A fitted model's guesses for known or invented materials (not simulated directly):

We ran ML-r2SCAN+U shifted to the HSE06 gap on CeNa2O12Sn4Y [#5] and found that its α_dir(589 nm) is 0.1 per μm. When IrPtSi2 [#11] is calculated with ML-r2SCAN meta-GGA, the A^U is 0.33.